crystal, symmetry, system, theory, phonon thermal diffusivity D_ph [mm²/s]
BaSrGaGeN, "P2_1/m, No. 11", 300 K, ML-r2SCAN+rVV10, 2.10
CaMgRh2O5, C2/m, at 300 K, ML-r2SCAN+rVV10, 3.70
BaCaZn8Se10, "P-6m2, No. 187", 300 K, ML-r²SCAN, 1.53
CuNi4O5, "C2/m, No. 12", 300 K, ML-r2SCAN+U, 4.3
Mg5TeS4, "R3m, No. 160", 300 K, ML-r2SCAN+rVV10, 7.7
Bi2MgGeO6, "Pbcn, No. 60", 300 K, ML-r²SCAN, 0.62
Y2GaN3, "C2/c, No. 15", 300 K, ML-r²SCAN, 1.30
V6S4O27, Cmce, at 300 K, ML-r2SCAN+rVV10, 0.84